Machine-learning estimates for materials that may not exist (not simulated directly).

1. trigonal Nb3TeBr6Cl [P3m1]: ML-HSE06 predicted band gap 1.47 eV
2. Ti-ended lead titanate (100) covered by zinc (0001): ML-r2SCAN+rVV10 (remark: this method failed a lab check) work of separation 0.71 J/m²
3. orthorhombic MgAl2N4O10 [Pnnm]: ML-r²SCAN bulk modulus 64 GPa
4. NbTeSe4 [P21/c], (302) surface: ML-r²SCAN work function 4.82 eV
5. tetragonal BeAl2GeN4 [I-42m], temperature: 300: ML-r2SCAN+rVV10 mean lattice thermal conductivity with one isotope of each element at 300 K by the Boltzmann equation in r2SCAN 99 W/(m K)
6. Li2HfZrTl2F12 [F-43m]: ML-r²SCAN electronic permittivity 2.46
7. crystalline tantalum trialuminide in contact with a-ZrO2, with 4.5 O/nm² at the interface: ML-r²SCAN (remark: a learned potential made the glass) unrelaxed work of separation 2.79 J/m²
8. silicon (111)/Ca5Ag3 interface: ML-r2SCAN with HSE06 band edges (remark: this method failed a lab check) electron barrier 0.44 eV